Within ML-r²SCAN, Sr3Pd7Ga2 (R-3m) is found to have an E_f of -0.72 eV atom⁻¹.
GaCo₆Ni₉Pt (Pmma, orthorhombic) was studied in ML-r²SCAN, where its E_f equals -0.07 eV atom⁻¹.